Estimated by a model fitted to DFT

| formula | symmetry | system | functional | remark | 0/-1 ionization level above the VBM [eV] |
|---|---|---|---|---|---|
| monoclinic HfO2 | P21/c | Be_Hf substitution paired with a vacant O site | ML-predicted HSE06 | shallow levels aren't counted | 4.64 |